Estimated by a model fitted to DFT

formula & functional & remark & W_sep [J/m²] \\
\hline
body-centered cubic W(111)/trigonal AgScSe2(10-10) & surrogate r²SCAN+rVV10 & this method failed a lab check: work of separation & 2.35 \\
cubic ThN(111)/cubic C(110) & surrogate r²SCAN+rVV10 & this method failed a lab check: work of separation & 4.85 \\
monoclinic ZrTe3(001)/cubic FeNi3(110) & surrogate r²SCAN+rVV10 & - & 1.76 \\
Pb(111) on MgCO3(10−14) (calcite structure) & surrogate r²SCAN+rVV10 & this method failed a lab check: a work of adhesion's change between two substrates & 0.33 \\
hexagonal NbSe2(0001)/tetragonal Mo2N(001) & surrogate r²SCAN+rVV10 & - & 1.99 \\
tetragonal SnO2(100)/rhombohedral IrF3(10-11) & surrogate r²SCAN+rVV10 & - & 0.81 \\
cubic ScSe(100)/NaCl-type TbAs(100) & surrogate r²SCAN+rVV10 & - & 0.78 \\
monoclinic Ni3Sn4(001)/C11b TaNi2(112) & surrogate r²SCAN+rVV10 & - & 3.12 \\